amorphous Ga39Al36Si15Zn10 oxide by ML-r2SCAN+rVV10 (remark: a learned potential made the glass) → Young's modulus 112 GPa
amorphous SiO2/HfO2 with a mixed-oxide dipole layer (75% B, 25% Li) by ML-DFT-r2SCAN (remark: a learned potential made the glass; this method failed a lab check; the HfO2 is largely crystalline) → threshold shift -0.582 V
ThGe in #62, (011) facet by ML-DFT-r2SCAN → work function 3.09 eV
Cu5Au4Al in #2 by ML-DFT-r2SCAN → shear modulus 34.8 GPa
Cs2HgCdSb2 in #187 by ML-r2SCAN+rVV10 → bulk modulus 24.4 GPa
Ca3La4O9 in #10 by ML-r2SCAN0 → static dielectric constant 24.2
ScSn6N8 in #225, (111) facet by ML-DFT-r2SCAN → work function 4.71 eV
PrGe4Se7I2Cl6F2 in P-1 by ML-r2SCAN+rVV10 → hole mass 4.1 m_e